Estimated by a model fitted to DFT

ML-predicted HSE06 gives Si on the O sublattice directly beside one Lu atom in place of a host Hf atom in baddeleyite-type HfO2 (remark: shallow levels aren't counted) a +1/0 level relative to the VBM of 3.19 eV.